Machine-learning estimates for known or invented materials (not first-principles results)

1. crystalline IrMo on top of Al₂O₃: ML-r2SCAN (remark: a learned potential made the glass) work of separation W_sep without relaxation 2.4 J/m²
2. crystalline Hf₃ScN₄ on top of Al₂O₃: ML-r2SCAN (remark: a learned potential made the glass) work of separation W_sep without relaxation 1.2 J/m²
3. Cd₃Zr on top of Al₂O₃: ML-r2SCAN (remark: a learned potential made the glass) work of separation W_sep without relaxation 0.9 J/m²
4. crystalline RuW on top of Al₂O₃, with 2 O/nm² at the interface: ML-r2SCAN (remark: a learned potential made the glass) work of separation W_sep without relaxation 2.2 J/m²
5. ReTc on top of HfO₂: ML-r2SCAN (remark: a learned potential made the glass) work of separation W_sep without relaxation 2.7 J/m²
6. V₃Ba on top of SiO₂: ML-r2SCAN (remark: a learned potential made the glass) work of separation W_sep without relaxation 2.2 J/m²
7. BaCo on top of SiO₂: ML-r2SCAN (remark: a learned potential made the glass) work of separation W_sep without relaxation 2.2 J/m²
8. Tl₃Ru on top of SiO₂: ML-r2SCAN (remark: a learned potential made the glass) work of separation W_sep without relaxation 0.1 J/m²
9. LuNb on top of HfO₂: ML-r2SCAN (remark: a learned potential made the glass) work of separation W_sep without relaxation 3.7 J/m²
10. CrZr on top of SiO₂: ML-r2SCAN (remark: a learned potential made the glass) work of separation W_sep without relaxation 2.6 J/m²
11. VTa on top of ZrO₂: ML-r2SCAN (remark: a learned potential made the glass) work of separation W_sep without relaxation 3.9 J/m²
12. crystalline Ta₃ZrC₄ on top of Al₂O₃, with 2 O/nm² at the interface: ML-r2SCAN (remark: a learned potential made the glass) work of separation W_sep without relaxation 3.1 J/m²
13. AlSb on top of ZrO₂, with 4.5 O/nm² at the interface: ML-r2SCAN (remark: a learned potential made the glass) work of separation W_sep without relaxation 3.1 J/m²
14. CoW on top of HfO₂, with 7 O/nm² at the interface: ML-r2SCAN (remark: a learned potential made the glass) work of separation W_sep without relaxation 2.5 J/m²
15. Al₃Hf on top of SiO₂: ML-r2SCAN (remark: a learned potential made the glass) work of separation W_sep without relaxation 0.8 J/m²
16. Tl₃Sn on top of ZrO₂: ML-r2SCAN (remark: a learned potential made the glass) work of separation W_sep without relaxation 0.3 J/m²
17. largely disordered Sc3Os on amorphous HfSiO4: ML-r2SCAN (remark: a learned potential made the glass) work of separation W_sep without relaxation 3.7 J/m²
18. crystalline Nb₃Zr on top of HfSiO₄: ML-r2SCAN (remark: a learned potential made the glass) work of separation W_sep without relaxation 2.4 J/m²
19. crystalline Ta₃Mo on top of ZrO₂: ML-r2SCAN (remark: a learned potential made the glass) work of separation W_sep without relaxation 3.5 J/m²
20. largely disordered Tl on top of HfO₂, with 2 O/nm² at the interface: ML-r2SCAN (remark: a learned potential made the glass) work of separation W_sep without relaxation 1.6 J/m²
21. Mg₃Nb on top of ZrO₂, with 2 O/nm² at the interface: ML-r2SCAN (remark: a learned potential made the glass) work of separation W_sep without relaxation 2.8 J/m²
22. Mo3Ca on amorphous ZrO2: ML-r2SCAN (remark: a learned potential made the glass) work of separation W_sep without relaxation 2.9 J/m²
23. GaV on top of HfO₂, with 2 O/nm² at the interface: ML-r2SCAN (remark: a learned potential made the glass) work of separation W_sep without relaxation 1.9 J/m²
24. crystalline AlZr on top of SiO₂: ML-r2SCAN (remark: a learned potential made the glass) work of separation W_sep without relaxation 2.1 J/m²